Predictions of a model fitted to DFT for materials that may not exist:

Sn7TiB2O19 (space group #14) was studied in ML-DFT (r2SCAN), where its DOS effective mass m_d* of the conduction band equals 0.52 m₀.